SrSnO3/LaYO3 on LaYO3(001)
functional: an ML model of a dielectric-dependent hybrid with spin–orbit coupling
remark: this method failed a lab check
hole barrier from the first layer into the second: -0.39 eV

Sr0.5Pb0.5HfO3/K0.5Ag0.5TaO3 on Ba0.5Pb0.5TiO3(001)
functional: an ML model of a dielectric-dependent hybrid with spin–orbit coupling
remark: this method failed a lab check
hole barrier from the first layer into the second: 0.74 eV